Cs2B3O4N (No. 119) by ML-HSE06 => predicted band gap 5.44 eV
NaCa3GaSb2Te2 (No. 14), calculated at 300 K by ML-r2SCAN => isotopically pure lattice thermal conductivity 1.52 W/(m K)